# Machine-learning estimates for known or invented materials (not first-principles results)

ML-RPBE run on Np2Cr2C3 (C2/m), (131) face finished: adsorption energy of CO by RPBE = -1.6 eV